Estimated by a model fitted to DFT

- titanium aluminum carbide 312 (0001)/MgO<sub>2</sub>H<sub>2</sub>(0001) junction: surrogate r2SCAN+rVV10 (remark: this method failed a lab check: work of separation) work of separation 0.9 J/m²
- hexagonal cobalt(10-11)/Pt<sub>3</sub>Si(10-1) junction: surrogate r2SCAN+rVV10 work of separation 3.83 J/m²
- CaZn<sub>2</sub>As<sub>2</sub>(10-11)/Ba<sub>2</sub>Bi<sub>2</sub>O<sub>5</sub>(100) junction: surrogate r2SCAN+rVV10 work of separation 0.74 J/m²
- trivanadium silicide (100)/tantalum nitride (10-10) (P-6m2) junction: surrogate r2SCAN+rVV10 work of separation 2.93 J/m²
- Fm-3m Ca(111) on P4/mbm Nb3Si2(100): surrogate r2SCAN+rVV10 work of separation 2.01 J/m²
- terbium arsenide (100)/nickel(111) junction: surrogate r2SCAN+rVV10 work of separation 2.58 J/m²
- CuAu(110)/YCuS<sub>2</sub>(100) junction: surrogate r2SCAN+rVV10 (remark: this method failed a lab check: work of separation) work of separation 1.07 J/m²
- Gd<sub>2</sub>BiO<sub>2</sub>(101)/neodymium niobate (010) junction: surrogate r2SCAN+rVV10 (remark: this method failed a lab check: work of separation) work of separation 1.3 J/m²
- titanium(10-10)/Ti<sub>2</sub>GaN(0001) junction: surrogate r2SCAN+rVV10 work of separation 4.53 J/m²
- PdCoO<sub>2</sub>(01-12)/RbHoSe<sub>2</sub>(0001) junction: surrogate r2SCAN+rVV10 (remark: this method failed a lab check: work of separation) work of separation 0.37 J/m²
- NdPt<sub>2</sub>(110)/ZrW<sub>2</sub>(110) junction: surrogate r2SCAN+rVV10 work of separation 4.87 J/m²
- P-3m1 PtTe2(0001) on I-42m Ag2BaGeS4(100): surrogate r2SCAN+rVV10 (remark: this method failed a lab check: work of separation) work of separation 0.35 J/m²
- lithium(110)/aluminum tantalate (010) junction: surrogate r2SCAN+rVV10 (remark: this method failed a lab check: work of separation) work of separation 1.53 J/m²
- molybdenum diselenide (0001)/aluminum nitride (11-20) junction: surrogate r2SCAN+rVV10 work of separation 0.39 J/m²
- tantalum(110)/BaZrN<sub>2</sub>(001) junction: surrogate r2SCAN+rVV10 (remark: this method failed a lab check: work of separation) work of separation 0.96 J/m²
- TaNi<sub>2</sub>(001)/indium oxide (100) junction: surrogate r2SCAN+rVV10 (remark: this method failed a lab check: work of separation) work of separation 2.73 J/m²
- dihafnium silicide (211)/KHoS<sub>2</sub>(0001) junction: surrogate r2SCAN+rVV10 (remark: this method failed a lab check: work of separation) work of separation 0.32 J/m²
- CuAu(001)/argon(110) junction: surrogate r2SCAN+rVV10 (remark: this method failed a lab check: work of separation) work of separation 0.2 J/m²
- titanium trialuminide (001)/Ba<sub>3</sub>TiS<sub>5</sub>(001) junction: surrogate r2SCAN+rVV10 (remark: this method failed a lab check: work of separation) work of separation 1.14 J/m²
- sodium(110)/iron monostannide (0001) junction: surrogate r2SCAN+rVV10 work of separation 1.31 J/m²
- Fm-3m Cu(110) on R-3c LaAlO3(11-20): surrogate r2SCAN+rVV10 (remark: this method failed a lab check: work of separation) work of separation 1.15 J/m²
- rhenium(0001)/zirconium monotelluride (10-11) junction: surrogate r2SCAN+rVV10 work of separation 3.09 J/m²
- YAg(111)/NdZn(100) junction: surrogate r2SCAN+rVV10 work of separation 2.36 J/m²
- Pm-3m SrTl(111) on Fm-3m Al(110): surrogate r2SCAN+rVV10 work of separation 1.38 J/m²